Estimates for ideal, clean interfaces

According to ML-estimated r²SCAN+rVV10, orthorhombic CaAg(010) on top of tetragonal yttrium disilicide (103) has a work of separation (WoS) of 1.41 J m⁻².

According to ML-estimated r²SCAN+rVV10, lithium(110)/rhombohedral trifluoride-structured aluminum fluoride (11−20) (remark: this method failed a lab check: a work of adhesion's change between two substrates) has an interfacial cleavage energy of 0.98 J m⁻².

According to ML-estimated r²SCAN+rVV10, α-Ta(110) on top of wurtz-stannite Cu<sub>2</sub>HgSiSe<sub>4</sub>(110) (remark: this method failed a lab check: work of separation) has a work of separation (WoS) of 2.55 J m⁻².

According to ML-estimated r²SCAN+rVV10, B2 TiTc(110) on top of tetragonal Ta<sub>2</sub>Se(001) has a work of separation (WoS) of 1.69 J m⁻².

At the ML-estimated r²SCAN+rVV10 level, rhombohedral Pt<sub>2</sub>Te<sub>3</sub>(0001) on top of orthorhombic yttrium monosilicide (001) shows a work of separation (WoS) of 0.98 J m⁻².

According to ML-estimated r²SCAN+rVV10, hexagonal scandium diboride (11-20) on top of monoclinic niobium pentoxide (100) (remark: this method failed a lab check: work of separation) has a work of separation (WoS) of 2.39 J m⁻².

According to ML-estimated r²SCAN+rVV10, cubic iron(110) on top of orthorhombic zirconium pentatelluride (010) has a work of separation (WoS) of 1.37 J m⁻².

At the ML-estimated r²SCAN+rVV10 level, β-NaN<sub>3</sub>(01-12) on top of orthorhombic strontium bismuth tantalate (100) shows a work of separation (WoS) of 0.66 J m⁻².